Surrogate-model predictions for known or invented materials

[ML-r²SCAN] ordered LaCuSi1.5Ge4.5 (space group Cmm2, orthorhombic): colour CIELAB (L*) = 80
[ML-r²SCAN] Ti15Mn5FeRu3 (space group P42/mmc, tetragonal): colour CIELAB (L*) = 79
[ML-r²SCAN] YRhGe2 (space group I4/mmm, tetragonal): colour CIELAB (L*) = 78
[ML-r²SCAN] PrMg2Au9 (space group P63/mmc, hexagonal): colour CIELAB (L*) = 84
[ML-r²SCAN] Zr3TiZn3N8 (space group R-3m, rhombohedral): colour CIELAB (L*) = 59
[ML-r²SCAN] TiTl (space group Pm-3m): colour CIELAB (L*) = 76
[ML-r2SCAN+rVV10] La2InSb (space group Cmcm, orthorhombic): colour CIELAB (L*) = 71
[ML-r²SCAN] Pd3IrAu4 (space group Cccm, orthorhombic): colour CIELAB (L*) = 85
[ML-r²SCAN] Gd4HgSeS2 (space group P2/m, monoclinic): colour CIELAB (L*) = 72
[ML-r²SCAN] Ir5Ge (space group P-62m, hexagonal): colour CIELAB (L*) = 84
[ML-r2SCAN+rVV10] Ba2Li4Sn2Bi3Sb2 (space group Pm, monoclinic): colour CIELAB (L*) = 73
[ML-r²SCAN] Y3PdAl8 (space group R3m, rhombohedral): colour CIELAB (L*) = 81